Learned estimates of DFT results for possibly hypothetical materials:

SnTe(110) surface [Fm$\bar{3}$m] by ML-r2SCAN+rVV10 → surface energy per unit area 0.4 J m⁻²
VO(PO$_{4}$) [Cc], (010) surface plane by ML-r2SCAN meta-GGA → valence band maximum below the vacuum level 8.3 eV
ZnAl$_{2}$S$_{4}$ [R3] by ML-r2SCAN and r2SCAN+rVV10 → electronic contribution to the dielectric constant 4.6
SrVF$_{7}$ [P2$_{1}$/m] by ML-r2SCAN meta-GGA → CBM effective mass 18 m0
Sb [R$\bar{3}$m], Ca at infinite dilution by ML-r2SCAN+rVV10 → solution energy relative to the elemental solute -1.1 eV
Ni(100) on a BaI$_{2}$(100) substrate by ML-r2SCAN+rVV10 (remark: this method failed a lab check) → ideal work of separation (W$_{sep}$) 1.0 J m⁻²
Pb$_{15}$VS$_{48}$ [P1] by ML-r2SCAN+rVV10 → shear modulus μ 9 GPa
Sr$_{2}$ZrMn$_{4}$Si$_{3}$ [P$\bar{4}$m2] by ML-r2SCAN meta-GGA → bulk modulus B 62 GPa
TbScTe3 [Pnma] by ML-r2SCAN+U → m$_{h}$* 0.4 m0
BaY$_{4}$AlInCu$_{6}$ [P6$_{3}$mc] by ML-r2SCAN meta-GGA → intraband plasma frequency 2.6 eV
Li$_{3}$NiMnAlMo$_{2}$O$_{8}$ [C222] by ML-r2SCAN+U → m$_{h}$* 5 m0
Dy$_{5}$S$_{4}$F$_{7}$ [R3m] by ML-r2SCAN+rVV10 → CBM effective mass 0.8 m0
LiZnSbO$_{4}$·H$_{2}$O [Pna2$_{1}$] by ML-r2SCAN meta-GGA → m$_{h}$* 7 m0
Y$_{2}$W$_{3}$O$_{12}$ [C2/c] by ML-r2SCAN meta-GGA → CBM effective mass 3 m0
CdAs$_{2}$O$_{6}$(10$\bar{1}$2) with a Ni$_{3}$Si(100) overlayer by ML-r2SCAN+rVV10 with HSE06 band edges (remark: this method failed a lab check) → n-type barrier height 0.5 eV
amorphous germanium titanium aluminum oxide (Ti/(Ge+Ti+Al) = 0.3, Al/(Ge+Ti+Al) = 0.22) by ML-r2SCAN meta-GGA (remark: a learned potential made the glass) → E$_{form}$ -2.6 eV atom⁻¹